# Approximate values from a learned model for known or invented materials (not first-principles results)

ML-DFT-r2SCAN gives the (01-12) surface of MgCr4S8 in R-3m a surface energy of 0.44 J/m².
ML-DFT-r2SCAN predicts that the (0001) surface of CaInAsF2 in P3m1 has a surface energy of 0.42 J/m².